Al–Ti–Ta–Hf–O glass (11.2 at.% Al, 9.5 at.% Ti, 7.5 at.% Ta, 5.8 at.% Hf and 66 at.% O) by ML-r2SCAN with HSE06's shift (remark: a learned potential made the glass; this method failed a lab check) -> estimated optical band gap (Tauc) 4.36 eV
amorphous Ti58B42 oxide by ML-r2SCAN with HSE06's shift (remark: a learned potential made the glass; this method failed a lab check) -> estimated optical band gap (Tauc) 4.17 eV